| Formula | Space group | Functional | Electronic contribution to the dielectric constant |
|---|---|---|---|
| trigonal InGeSb5Te6Se4 | P-3m1, #164 | ML-r2SCAN and r2SCAN+rVV10 | 27 |
| monoclinic barium yttrium gallium oxide BaY2Ga10O19 | C2, #5 | ML-r2SCAN meta-GGA | 3.5 |